Estimates for ideal, clean interfaces

{"compound": "Fe(110) [Im3̄m]/Sr₃SnO(110) [Pm3̄m] interface", "method": "ML-predicted r2SCAN+rVV10", "work of separation W_sep [J/m²]": 1.42}
{"compound": "PdSi(101) [Pnma]/InSe(0001) [R3m] interface", "method": "ML-predicted r2SCAN+rVV10", "remark": "this method failed a lab check: work of separation", "work of separation W_sep [J/m²]": 0.58}
{"compound": "Fm-3m Pt(100) on P-1 Fe3Al2Si3(001)", "method": "ML-predicted r2SCAN+rVV10", "remark": "this method failed a lab check: work of separation", "work of separation W_sep [J/m²]": 5.26}
{"compound": "Cr(110) on SiO2(100) (rutile structure)", "method": "ML-predicted r2SCAN+rVV10", "remark": "this method failed a lab check: a work of adhesion's change between two substrates", "work of separation W_sep [J/m²]": 1.06}
{"compound": "Ca(111) on top of Ta₂O₅(100)", "method": "ML-predicted r2SCAN+rVV10", "remark": "this method failed a lab check: a work of adhesion's change between two substrates", "work of separation W_sep [J/m²]": 1.82}
{"compound": "P4/mmm CuAu(001) on Pm-3m ThRh3(100)", "method": "ML-predicted r2SCAN+rVV10", "work of separation W_sep [J/m²]": 4.89}
{"compound": "Au(111) [Fm3̄m]/YOF(011̄2) [R3̄m] interface", "method": "ML-predicted r2SCAN+rVV10", "remark": "this method failed a lab check: work of separation", "work of separation W_sep [J/m²]": 0.61}
{"compound": "CsGeI₃(112̄0) [R3m]/4H SiC(101̄0) interface", "method": "ML-predicted r2SCAN+rVV10", "work of separation W_sep [J/m²]": 1.01}
{"compound": "TiRu(110) [Pm3̄m]/Mg₂Ge(110) [Fm3̄m] interface", "method": "ML-predicted r2SCAN+rVV10", "remark": "this method failed a lab check: work of separation", "work of separation W_sep [J/m²]": 3.3}
{"compound": "BaTiO₃(100) [Amm2]/Cu₂HgGeS₄(001) [I4̄2m] interface", "method": "ML-predicted r2SCAN+rVV10", "work of separation W_sep [J/m²]": 0.89}
{"compound": "Li₂Te(110) [Fm3̄m]/ZrO₂(110) [Fm3̄m] interface", "method": "ML-predicted r2SCAN+rVV10", "work of separation W_sep [J/m²]": 0.96}
{"compound": "Pm-3m NiAl(110) on Cmc21 BaZnF4(010)", "method": "ML-predicted r2SCAN+rVV10", "remark": "this method failed a lab check: work of separation", "work of separation W_sep [J/m²]": 0.72}
{"compound": "Mo₃Ga(100) [Pm3̄n]/Cu(110) [Fm3̄m] interface", "method": "ML-predicted r2SCAN+rVV10", "work of separation W_sep [J/m²]": 4.08}
{"compound": "TiSe₂(0001) [P3̄m1]/MgV₂O₆(001) [C2/m] interface", "method": "ML-predicted r2SCAN+rVV10", "remark": "this method failed a lab check: work of separation", "work of separation W_sep [J/m²]": 0.25}
{"compound": "CdF₂(111) [Fm3̄m]/BaCu₄S₃(010) [Cmcm] interface", "method": "ML-predicted r2SCAN+rVV10", "work of separation W_sep [J/m²]": 0.67}
{"compound": "Pnma ScAlO3(001) on P213 FeSi(100)", "method": "ML-predicted r2SCAN+rVV10", "work of separation W_sep [J/m²]": 1.74}
{"compound": "YCo₅(0001) [P6/mmm]/Al(100) [Fm3̄m] interface", "method": "ML-predicted r2SCAN+rVV10", "work of separation W_sep [J/m²]": 4.25}
{"compound": "Zn(0001) on top of LaScO₃(001)", "method": "ML-predicted r2SCAN+rVV10", "remark": "this method failed a lab check: a work of adhesion's change between two substrates", "work of separation W_sep [J/m²]": 0.87}
{"compound": "LaS(100) [Fm3̄m]/Sr₃As₄(110) [Fdd2] interface", "method": "ML-predicted r2SCAN+rVV10", "remark": "this method failed a lab check: work of separation", "work of separation W_sep [J/m²]": 0.95}
{"compound": "Ga(100) [Cmce]/SrCaSi(100) [Pnma] interface", "method": "ML-predicted r2SCAN+rVV10", "remark": "this method failed a lab check: work of separation", "work of separation W_sep [J/m²]": 1.42}
{"compound": "YCuS₂(100) [Pnma]/CdS(110) [F4̄3m] interface", "method": "ML-predicted r2SCAN+rVV10", "work of separation W_sep [J/m²]": 0.46}
{"compound": "Cu₃Au(110) [Pm3̄m]/RuP₂(010) [Pnnm] interface", "method": "ML-predicted r2SCAN+rVV10", "remark": "this method failed a lab check: work of separation", "work of separation W_sep [J/m²]": 2.37}
{"compound": "LaOF(100) [P4/nmm]/Sr₃Ti₂O₇(001) [I4/mmm] interface", "method": "ML-predicted r2SCAN+rVV10", "work of separation W_sep [J/m²]": 1.33}
{"compound": "Pm-3m HoMg(110) on P6/mmm BaAg5(10-10)", "method": "ML-predicted r2SCAN+rVV10", "work of separation W_sep [J/m²]": 2.01}